Compound & Symmetry & Theory & Work function [eV] \\
\hline
Sn4In4Ca3 (001) & Immm & ML-r2SCAN & 3.9 \\